## LaHfN2 [Fd-3m]
ML-DFT (r2SCAN) results
plasma frequency: 5.3 eV

## LaW2Ge2C [P4/mmm]
ML-DFT (r2SCAN) results
plasma frequency: 3.8 eV

## NiRuZnGe [F-43m]
ML-DFT (r2SCAN) results
plasma frequency: 5.0 eV

## Mg2WPt5B2 [P4/mbm, #127]
ML-DFT (r2SCAN) results
plasma frequency: 4.1 eV

## Pd3Ag4Au2 [C2/m, #12]
ML-DFT (r2SCAN) results
plasma frequency: 6.0 eV

## Ba16Zn4CrRh3 [P-3m1]
ML-DFT (r2SCAN) results
plasma frequency: 1.5 eV

## La2InBi5 [Cmmm, #65]
ML-r²SCAN+rVV10 results
plasma frequency: 5.4 eV

## La6CoIrIn2 [I4/mmm, #139]
ML-DFT (r2SCAN) results
plasma frequency: 3.0 eV

## Hf6Co9Rh19W6 [P-6m2, #187]
ML-DFT (r2SCAN) results
plasma frequency: 2.3 eV

## Ta8V [I4/mmm, #139]
ML-DFT (r2SCAN) results
plasma frequency: 5.0 eV

## Ni2IrB [Cmcm, #63]
ML-DFT (r2SCAN) results
plasma frequency: 4.1 eV

## Hf4AsCN [P3, #143]
ML-DFT (r2SCAN) results
plasma frequency: 2.4 eV

## TiNb4Al [P21/m, #11]
ML-DFT (r2SCAN) results
plasma frequency: 3.4 eV

## Sc8Ti2Zn5B5 [P1, #1]
ML-DFT (r2SCAN) results
plasma frequency: 2.1 eV

## Ta3Nb3AlAsC4 [P63/mmc, #194]
ML-DFT (r2SCAN) results
plasma frequency: 3.2 eV

## Gd2ReAs2 [Pnma, #62]
ML-DFT (r2SCAN) results
plasma frequency: 2.0 eV